Estimated by a model fitted to DFT

estimated r2SCAN+rVV10 gives a Ni$_3$Sn$_4$(20-1)/Zr$_2$Se(100) stack an ideal work of separation of 1.86 J/m2. estimated r2SCAN+rVV10 gives a RbAlF$_4$(100)/CaZnF$_4$(101) stack an ideal work of separation of 0.86 J/m2. estimated r2SCAN+rVV10 gives Fm-3m HfB12(111) on Fddd TiGe2(010) an ideal work of separation of 3.39 J/m2. estimated r2SCAN+rVV10 predicts that a Mo$_2$C(010)/Nb$_4$O$_5$(100) stack has an ideal work of separation of 4.33 J/m2. estimated r2SCAN+rVV10 predicts that a TiSb$_2$(110)/Dy(0001) stack has an ideal work of separation of 2.49 J/m2. estimated r2SCAN+rVV10 predicts that a TaC(100)/Ti$_4$O$_5$(001) stack has an ideal work of separation of 2.37 J/m2. estimated r2SCAN+rVV10 gives I4/mmm Ba2ZrO4(001) on Fddd Ag2SeO4(001) an ideal work of separation of 0.83 J/m2. estimated r2SCAN+rVV10 predicts that a Ti$_5$Al$_2$C$_3$(0001)/BaMg$_2$Bi$_2$(0001) stack (remark: this method failed a lab check: work of separation) has an ideal work of separation of 2.12 J/m2. estimated r2SCAN+rVV10 predicts that a PdCoO$_2$(01-12)/Bi$_2$Se$_3$O$_{10}$(110) stack (remark: this method failed a lab check: work of separation) has an ideal work of separation of 0.69 J/m2. estimated r2SCAN+rVV10 gives a TmIn$_3$(110)/Mg$_2$Si(110) stack (remark: this method failed a lab check: work of separation) an ideal work of separation of 1.7 J/m2. estimated r2SCAN+rVV10 gives a WC(11-20)/Zr$_3$Al$_3$C$_5$(0001) stack an ideal work of separation of 3.56 J/m2. estimated r2SCAN+rVV10 gives a PrH$_2$(111)/InVO$_4$(010) stack (remark: this method failed a lab check: work of separation) an ideal work of separation of 1.97 J/m2. estimated r2SCAN+rVV10 predicts that a Mo$_2$GaC(0001)/K(100) stack has an ideal work of separation of 1.14 J/m2. estimated r2SCAN+rVV10 gives a La$_2$BiO$_2$(103)/AlNbO$_4$(001) stack (remark: this method failed a lab check: work of separation) an ideal work of separation of 0.95 J/m2. estimated r2SCAN+rVV10 predicts that I41/amd TiO2(101) on P42/mnm MnF2(100) has an ideal work of separation of 0.62 J/m2. estimated r2SCAN+rVV10 gives a Mo$_2$C(010)/Gd$_3$GaO$_6$(110) stack (remark: this method failed a lab check: work of separation) an ideal work of separation of 1.91 J/m2.